| Formula | Space group | Case | Method | Remark | Result |
|---|---|---|---|---|---|
| ZnCdSe (Zn content 56.25%)–magnesium sulfide heterointerface (substrate: InP(110)) | - | - | ML-HSE06 with spin–orbit coupling | this method failed a lab check | hole barrier from the first layer into the second 1.37 eV |
| amorphous Al0.7Hf0.3O0.37N0.86 on GaN | - | - | ML-r2SCAN with hybrid band edges | a learned potential made the glass; this method failed a lab check | electron barrier 1.07 eV |
| Hg0.625Zn0.375S0.8125Te0.1875–mercury sulfide heterointerface (substrate: ZnS0.5Se0.5(001)) | - | - | ML-HSE06 with spin–orbit coupling | this method failed a lab check | hole barrier from the first layer into the second 0.13 eV |
| CaLa2SiN | No. 123 | - | ML-HSE06 hybrid DFT | - | predicted band gap 0.00 eV |
| melt-quenched amorphous hafnium scandium oxynitride (Hf0.62Sc0.38O0.724N0.724) | - | - | ML-r2SCAN meta-GGA | a learned potential made the glass | static dielectric constant 24.6 |
| dicobalt boride (110) grown on calcium orthogermanate (101) | - | - | ML-r2SCAN+rVV10 | this method failed a lab check | work of separation 1.63 J/m² |
| Ba3SnGe3 | No. 63 | - | ML-r2SCAN meta-GGA | - | predicted band gap 0.00 eV |
| Lu2Mo3Si4 | Cmmm | - | ML-r2SCAN meta-GGA | - | predicted band gap 0.00 eV |
| MoAl3 | No. 12 | (100) surface | ML-r2SCAN+rVV10 | - | surface energy 2.04 J/m² |
| 1L-GaS/Pt3Sn(111) interface | - | - | ML-r2SCAN+rVV10 | - | unrelaxed work of separation 0.42 J/m² |
| Fe2Zn2O7 | No. 227 | neutral iron vacancy (V_Fe), Fe-rich | ML-r2SCAN meta-GGA | - | defect formation energy 7.18 eV |
| Zr2Cu on GaAs(001) | - | - | ML-r2SCAN meta-GGA | - | interface energy -0.88 J/m² |